ML estimates for materials that may not exist (not calculations)

| Compound | Symmetry | Theory | Result |
|---|---|---|---|
| ordered Al0.0625In0.9375O2 | Fmmm, #69 | ML-r2SCAN+U | shear elastic modulus 63 GPa |
| NbS on 6H-SiC(0001) | - | ML-DFT (r2SCAN) | energy per unit interface area 1.61 J/m² |